A fitted model's guesses for real and hypothetical materials (not calculations)

Calculations on the Lu2CCl2 bilayer with ML-r²SCAN+rVV10 (remark: this method failed a lab check) yield an interfacial work of separation of 0.236 J/m^2.

Calculations on the InTeI bilayer with ML-r²SCAN+rVV10 (remark: this method failed a lab check) yield an interfacial work of separation of 0.197 J/m^2.

With ML-r²SCAN+rVV10, we obtain for the Ti5P2Se4 bilayer (remark: this method failed a lab check) an interfacial work of separation of 0.389 J/m^2.

With ML-r²SCAN+rVV10, we obtain for the PbAs2Te4 bilayer (remark: this method failed a lab check) an interfacial work of separation of 0.342 J/m^2.

Calculations on the ZrTe3 bilayer with ML-r²SCAN+rVV10 (remark: this method failed a lab check) yield an interfacial work of separation of 0.376 J/m^2.

Calculations on the FeCl2 bilayer with ML-r²SCAN+rVV10 (remark: this method failed a lab check) yield an interfacial work of separation of 0.207 J/m^2.

Calculations on the PtI2O6 bilayer with ML-r²SCAN+rVV10 (remark: this method failed a lab check) yield an interfacial work of separation of 0.770 J/m^2.

Calculations on the FOsCd4 bilayer with ML-r²SCAN+rVV10 (remark: this method failed a lab check) yield an interfacial work of separation of 0.440 J/m^2.

Calculations on bilayer CuSeO3 with ML-r²SCAN+rVV10 (remark: this method failed a lab check) yield an interfacial work of separation of 0.345 J/m^2.

With ML-r²SCAN+rVV10, we obtain for the InSiS3 bilayer (remark: this method failed a lab check) an interfacial work of separation of 0.242 J/m^2.

Calculations on the NbFe2S3 bilayer with ML-r²SCAN+rVV10 (remark: this method failed a lab check) yield an interfacial work of separation of 0.334 J/m^2.

Calculations on the Nb4Cu2GeSe12 bilayer with ML-r²SCAN+rVV10 (remark: this method failed a lab check) yield an interfacial work of separation of 0.345 J/m^2.

With ML-r²SCAN+rVV10, we obtain for bilayer TaOBr2 (remark: this method failed a lab check) an interfacial work of separation of 0.234 J/m^2.

With ML-r²SCAN+rVV10, we obtain for the PbS bilayer (remark: this method failed a lab check) an interfacial work of separation of 0.388 J/m^2.

With ML-r²SCAN+rVV10, we obtain for bilayer NbPdP5 (remark: this method failed a lab check) an interfacial work of separation of 0.446 J/m^2.

Calculations on the ZrCu2Se4 bilayer with ML-r²SCAN+rVV10 (remark: this method failed a lab check) yield an interfacial work of separation of 0.357 J/m^2.